Estimates for ideal, clean interfaces

Ta2GaC(0001) on top of LaPt2(111) by ML-estimated r2SCAN+rVV10 → ideal work of separation (W_sep) 3.68 J/m^2
Ba4Sb2O(001) on top of AlGaN2(100) [wurtzite (11-20)] by ML-estimated r2SCAN+rVV10 → ideal work of separation (W_sep) 1.06 J/m^2
Fm-3m CaF2(111) on Cmcm BaPdS2(110) by ML-estimated r2SCAN+rVV10 → ideal work of separation (W_sep) 0.37 J/m^2
BiGaO3(010) on top of GdTaO4(001) by ML-estimated r2SCAN+rVV10 → ideal work of separation (W_sep) 0.47 J/m^2
Pm-3m PrHg(111) on P63/mcm Nb5N6(0001) by ML-estimated r2SCAN+rVV10 → ideal work of separation (W_sep) 3.03 J/m^2
Ru(0001) on top of GdGaO3(110) by ML-estimated r2SCAN+rVV10 (remark: this method failed a lab check: work of separation) → ideal work of separation (W_sep) 1.74 J/m^2
CaO(100) on top of ScVO4(101) by ML-estimated r2SCAN+rVV10 → ideal work of separation (W_sep) 1.24 J/m^2
MgSe2(100) on top of CuNbO3(110) by ML-estimated r2SCAN+rVV10 → ideal work of separation (W_sep) 1.03 J/m^2